Task: estimate the ML-HSE06+SOC result for the interface of MgTe with Mg0.5625Cd0.4375Te, coherently strained to (001)-oriented CdTe (remark: this method failed a lab check).
Answer: conduction band step from MgTe to Cd0.4375Mg0.5625Te -0.5 eV

Q: What does ML-r²SCAN give for amorphous As63Ta37 oxynitride with 20% N (remark: a learned potential made the glass)?
A: The ΔE_form is -2.0 eV per atom.